{"compound": "monoclinic Mn6Si5Rh", "space_group": "No. 10", "method": "ML-r²SCAN", "imaginary part of the dielectric constant due to interband transitions at 0.5 eV": 53}
{"compound": "orthorhombic intermetallic BaMg3Pd2", "space_group": "No. 25", "method": "ML-r²SCAN", "imaginary part of the dielectric constant due to interband transitions at 0.5 eV": 79}
{"compound": "BaSrInGeSi2", "space_group": "Fmmm", "method": "ML-r²SCAN", "imaginary part of the dielectric constant due to interband transitions at 0.5 eV": 36.4}
{"compound": "orthorhombic AgBi2InTe4 (silver bismuth indium telluride)", "space_group": "No. 63", "method": "ML-r2SCAN+rVV10", "imaginary part of the dielectric constant due to interband transitions at 0.5 eV": 23.3}